Estimates from a network trained on simulations for known or invented materials (not first-principles results).

With ML-DFT (r2SCAN), we obtain for BaCa8Ni2TeIrO12 (P-31c, no. 163) an energy width of the spin-wave spectrum of 25 meV. With ML-DFT (r2SCAN), we obtain for AgZn2AlS4 (silver zinc aluminum sulfide) (I-42m, no. 121) (temperature: 300 K) a lattice thermal conductivity κL of 4 W m-1 K-1. With ML-r2SCAN+U, we obtain for Y5In2O12 (Pmn21) a maximum ωLO(Γ) of 709 cm^-1. With ML-r2SCAN+rVV10, we obtain for CeAsH2I4 (P-6m2, no. 187) an atomization energy per atom of 3.0 eV/atom. With ML-r2SCAN+rVV10, we obtain for Ba2MnSbP (P21/m, no. 11) a vl of 3.4 km/s. Calculations on Sr5Y intermetallic (P4/mmm, no. 123) with ML-DFT (r2SCAN) yield an atomic volume of 50 Å³ per atom. With ML-r2SCAN+U and HSE06, we obtain for La3Al2MoO9 (lanthanum aluminum molybdenum oxide) (P-3m1, no. 164) an electronic dipole polarizability of 23 Å³ per formula unit. Calculations on Mg2Be3Cd3Se8 (magnesium beryllium cadmium selenide) (I4mm, no. 107) with ML-DFT (r2SCAN) yield a maximum piezoelectric strain constant in shear of 4 pC/N.